ML-r²SCAN gives InO8V2Y (No. 119) an e⁻ polaron eff. mass of 3.93 mₑ.
ML-r²SCAN predicts that BF4Li (No. 63) has an e⁻ polaron eff. mass of 2.08 mₑ.
ML-r²SCAN predicts that Mg2O7Si2Sr (No. 15) has an e⁻ polaron eff. mass of 0.81 mₑ.
ML-r²SCAN predicts that LiNaNb2O8Tm2 (No. 62) has an e⁻ polaron eff. mass of 5.3 mₑ.
ML-r²SCAN gives O4SbSm (No. 14) an e⁻ polaron eff. mass of 0.67 mₑ.
ML-r²SCAN predicts that O17TiV6 (No. 12) has an e⁻ polaron eff. mass of 1.91 mₑ.
ML-r²SCAN gives Al4Cd4O14SnSr2 (No. 59) an e⁻ polaron eff. mass of 0.55 mₑ.
ML-r2SCAN+rVV10 and r2SCAN predicts that BaTe4Y2 (No. 62) has an e⁻ polaron eff. mass of 0.53 mₑ.
ML-r2SCAN+rVV10 and r2SCAN predicts that AsCaMgSbSr (No. 36) has an e⁻ polaron eff. mass of 0.41 mₑ.
ML-r2SCAN+rVV10 and r2SCAN predicts that Ag2BaO3SSi (No. 1) has an e⁻ polaron eff. mass of 0.62 mₑ.
ML-r²SCAN predicts that Mg3As2P4 (P43212) has an e⁻ polaron eff. mass of 0.74 mₑ.
ML-r2SCAN+rVV10 and r2SCAN gives Bi2Al4S9 (P21/m) an e⁻ polaron eff. mass of 1.16 mₑ.